Q: What does ML-HSE give for TlCrZrCl6 in P-31c?
A: The estimated least direct gap with spin-orbit coupling is 2.58 eV.

Task: estimate the ML-HSE result for I4K2Sr in Cmmm.
Answer: estimated least direct gap with spin-orbit coupling 4.64 eV

Task: estimate the ML-HSE result for Ca2O8Zr3 in Amm2.
Answer: estimated least direct gap with spin-orbit coupling 5.14 eV

Task: estimate the ML-HSE result for Cl4Na2Pd in I4/mmm.
Answer: estimated least direct gap with spin-orbit coupling 2.94 eV

Task: estimate the ML-r²SCAN result for CaCdF4 in Cmc21.
Answer: estimated least direct gap with spin-orbit coupling 5.05 eV

Q: What does ML-r2SCAN+rVV10 give for C8H12Br2S5ORe in P-1?
A: The estimated least direct gap with spin-orbit coupling is 1.77 eV.

Q: What does ML-HSE give for Ga5NaNb2O13 in P2_12_12_1?
A: The estimated least direct gap with spin-orbit coupling is 4.91 eV.

Q: What does ML-r2SCAN+rVV10 give for O3SSn4 in Pm?
A: The estimated least direct gap with spin-orbit coupling is 1.47 eV.

Task: estimate the ML-r²SCAN result for Cu2MoO4F2 in Pbcn.
Answer: estimated least direct gap with spin-orbit coupling 1.49 eV

Task: estimate the ML-r2SCAN+rVV10 result for Rb3AgTh2S6 in C2/m.
Answer: estimated least direct gap with spin-orbit coupling 2.59 eV

Q: What does ML-HSE give for Cs2Pb2S3 in C2/m?
A: The estimated least direct gap with spin-orbit coupling is 1.56 eV.

Task: estimate the ML-r2SCAN+rVV10 result for Fr2GeSiTe4 in I-42m.
Answer: estimated least direct gap with spin-orbit coupling 1.42 eV

Q: What does ML-HSE give for Cl6PoRb2 in Fm-3m?
A: The estimated least direct gap with spin-orbit coupling is 3.27 eV.

Q: What does ML-HSE give for HfMo2O8 in P-3m1?
A: The estimated least direct gap with spin-orbit coupling is 4.76 eV.

Q: What does ML-r2SCAN+rVV10 give for SrSBr in C2/m?
A: The estimated least direct gap with spin-orbit coupling is 2.94 eV.

Q: What does ML-r²SCAN give for AlO4Rb2Sb in C2?
A: The estimated least direct gap with spin-orbit coupling is 3.82 eV.

Q: What does ML-HSE give for SnIn2Cl4 in Pbam?
A: The estimated least direct gap with spin-orbit coupling is 2.50 eV.

Task: estimate the ML-r2SCAN+rVV10 result for AgCaLaSeTe2 in Cmcm.
Answer: estimated least direct gap with spin-orbit coupling 1.37 eV

Q: What does ML-r²SCAN give for Br3Ca2H8I3N2 in R3?
A: The estimated least direct gap with spin-orbit coupling is 4.49 eV.

Q: What does ML-HSE give for GeMn4S8 in F222?
A: The estimated least direct gap with spin-orbit coupling is 1.25 eV.

Q: What does ML-GW (G0W0 from r2SCAN) give for PbZrO4 in I41/a?
A: The estimated least direct gap with spin-orbit coupling is 3.11 eV.

Task: estimate the ML-HSE result for AgO8PuSbTl in P-1.
Answer: estimated least direct gap with spin-orbit coupling 1.95 eV

Task: estimate the ML-HSE result for CaFrI6Tm in P-1 (remark: 4f levels left out).
Answer: estimated least direct gap with spin-orbit coupling 4.15 eV

Task: estimate the ML-HSE result for Cs8Rb2Nd2Br15Cl in C2/c (remark: 4f levels left out).
Answer: estimated least direct gap with spin-orbit coupling 5.34 eV

Q: What does ML-r2SCAN+rVV10 give for Cs2I6KSc in Fm-3m?
A: The estimated least direct gap with spin-orbit coupling is 2.61 eV.

Q: What does ML-GW (G0W0 from r2SCAN) give for SrIn2Ag2Te2Se3 in C2?
A: The estimated least direct gap with spin-orbit coupling is 1.45 eV.

Q: What does ML-HSE give for Rb2SbI3F2 in P-1?
A: The estimated least direct gap with spin-orbit coupling is 2.93 eV.

Q: What does ML-r²SCAN give for CAsOF7 in P21/m?
A: The estimated least direct gap with spin-orbit coupling is 6.08 eV.

Q: What does ML-HSE give for CuO6PtTe in P312?
A: The estimated least direct gap with spin-orbit coupling is 2.17 eV.

Task: estimate the ML-r²SCAN result for Ba2ZnO2F2 in Cmce.
Answer: estimated least direct gap with spin-orbit coupling 3.25 eV

Q: What does ML-r²SCAN give for Ca2O12Sc6Sr in P-3?
A: The estimated least direct gap with spin-orbit coupling is 4.03 eV.

Q: What does ML-r2SCAN+rVV10 give for ORaTeZn in P6_3mc?
A: The estimated least direct gap with spin-orbit coupling is 1.98 eV.